# Predictions of a model fitted to DFT for materials that may not exist

Calculations on tetragonal copper aluminum disulfide (101)/PbFCl-type NdSF(001) with ML-r2SCAN+rVV10 (remark: this method failed a lab check) yield an interfacial work of separation of 0.60 J/m2.
With ML-r²SCAN, we obtain for Sr3ZrAs2F4 (P-3m1) a shear modulus G of 39.4 GPa.
With ML-r2SCAN+rVV10, we obtain for amorphous La63Zr21Ti16 oxide (remark: a learned potential made the glass) a ΔEf of -3.69 eV/atom.
Calculations on SrSnO3/LaAl0.25Sc0.75O3 on BiScO3(001) with an ML model of a dielectric-dependent hybrid with spin–orbit coupling (remark: this method failed a lab check) yield an electron barrier from SrSnO3 into LaAl0.25Sc0.75O3 of 2.55 eV.
Calculations on Ba3GeSe4 (Pm) with ML-r2SCAN+rVV10 yield an estimated Eg of 1.31 eV.
Calculations on a lithium dopant on a magnesium site in Mg2SeS8O (P-1) with ML-HSE (remark: further charges may be stable) yield a (0/−) acceptor level above the valence band of 0.47 eV.
Calculations on the rhombohedral PdCoO2(01-12)/cubic manganese selenide (100) interface with ML-r2SCAN+rVV10 with HSE06 band edges (remark: this method failed a lab check) yield a φBn of 1.61 eV.
With ML-r²SCAN, we obtain for Fr2PtO3 (C2/m) (remark: without LO-TO splitting) a highest optical phonon frequency at Γ of 666 cm^-1.